Task: estimate the ML-r²SCAN+rVV10 result for SnCuAl6N4O4 in P-3m1, no. 164 (remark: without LO-TO splitting).
Answer: highest-frequency Γ mode without LO–TO splitting 858 cm⁻¹

Q: What does ML-r2SCAN meta-GGA give for magnesium zirconium nitride (MgZrN2) in R3m, no. 160?
A: The r2SCAN-calculated ε_inf is 7.19.

Q: What does ML-r2SCAN meta-GGA give for the Mg-Fe-Ag-Pd compound Mg4Fe10Ag5Pd8 in P321, no. 150?
A: The shear modulus μ is 40.5 GPa.

Q: What does ML-HSE06 hybrid DFT give for silver gold fluoride (Ag4AuF) in P4/mmm, no. 123?
A: The estimated band gap is 0.00 eV.

Task: estimate the ML-r²SCAN+rVV10 result for amorphous Cr53B47 oxynitride with 5% N (remark: a learned potential made the glass).
Answer: density ρ 3.40 g/cm^3

Q: What does ML-r2SCAN meta-GGA give for MgNb2B6 in R-3m?
A: The electron-phonon resistivity at 300 K is 11.3 μΩ-cm.

Task: estimate the ML-HSE06 hybrid DFT result for sodium cobalt molybdenum oxide (NaCoMo2O8) in C2/m, no. 12.
Answer: estimated band gap 3.70 eV

Q: What does ML-r2SCAN meta-GGA give for the (0001) surface plane of Ca-Ni-Al compound Ca2Ni3Al in R-3m, no. 166?
A: The work function φ is 2.55 eV.

Task: estimate the ML-DD-RSH-CAM result for La_Ag in silver tungsten oxide (Ag2W2O7) in P-1, no. 2 (remark: further charges may be stable).
Answer: (+/0) thermodynamic transition level above the valence band edge 3.24 eV

Q: What does ML-r2SCAN meta-GGA give for vanadium copper germanide (V3Cu4Ge4) in Pm, no. 6?
A: The shear modulus μ is 67 GPa.

Task: estimate the ML-r²SCAN+rVV10 with HSE06 band edges result for orthorhombic Ag2BaSnS4(001) deposited on tetragonal AgGaS2(101).
Answer: VBM of the film relative to the substrate 0.81 eV

Task: estimate the ML-r²SCAN+rVV10 result for Tl2BaThSe4 in Cmce (at 300 K).
Answer: lattice thermal conductivity without isotope scattering 0.76 W m-1 K-1